Machine-learning estimates, not calculations

hexagonal Sc5Si3(10-10)/orthorhombic Ir2Si(100) | ML-estimated r²SCAN+rVV10 | work of separation 5.1 J/m²
hexagonal GaN(10-10)/cubic CaO(100) | ML-estimated r²SCAN+rVV10 | work of separation 1 J/m²
monoclinic La2SiO5(010)/orthorhombic Ba5Sb4(201) | ML-estimated r²SCAN+rVV10 | work of separation 1.1 J/m²
orthorhombic LiC(101)/tetragonal SrTiN2(001) | ML-estimated r²SCAN+rVV10 | work of separation 1 J/m²
Fm-3m CdF2(110) on P21/c SrBiO3(010) | ML-estimated r²SCAN+rVV10 | work of separation 1.1 J/m²
Sn(100) on GeO2(110) (rutile structure) | ML-estimated r²SCAN+rVV10 (remark: this method failed a lab check: a work of adhesion's change between two substrates) | work of separation 0.7 J/m²
trigonal Si3N4(10-10)/monoclinic Ga2Se3(010) | ML-estimated r²SCAN+rVV10 | work of separation 1.6 J/m²
pyrochlore Bi2Ir2O7(111)/cubic CuCl(111)A | ML-estimated r²SCAN+rVV10 (remark: this method failed a lab check: work of separation) | work of separation 0.9 J/m²
AlB2-type ThNi2(10-11)/orthorhombic AlGaN2(110) [wurtzite (10-10)] | ML-estimated r²SCAN+rVV10 (remark: this method failed a lab check: work of separation) | work of separation 2.9 J/m²
Pbcn W2C(010) on P-31m PbSb2O6(11-20) | ML-estimated r²SCAN+rVV10 (remark: this method failed a lab check: work of separation) | work of separation 3.9 J/m²
C49 ZrSi2(010)/trigonal Hf2N2S(01-11) | ML-estimated r²SCAN+rVV10 (remark: this method failed a lab check: work of separation) | work of separation 2.3 J/m²
rutile-type RuO2(101)/cubic CsH(100) | ML-estimated r²SCAN+rVV10 (remark: this method failed a lab check: work of separation) | work of separation 0.6 J/m²
RuAl(110)/Ta-terminated TaN(10−12) (tungsten carbide structure) interface | ML-estimated r²SCAN+rVV10 (remark: this method has passed no lab check, and failed one on pairs that react) | work of separation 4.2 J/m²
P21/c LaTaO4(100) on Fm-3m K2Te(110) | ML-estimated r²SCAN+rVV10 | work of separation 0.8 J/m²
tetragonal TiAl(110)/hexagonal MoP(10-10) | ML-estimated r²SCAN+rVV10 | work of separation 3.4 J/m²
hexagonal Zr(10-10)/hexagonal Ho(0001) | ML-estimated r²SCAN+rVV10 | work of separation 2.9 J/m²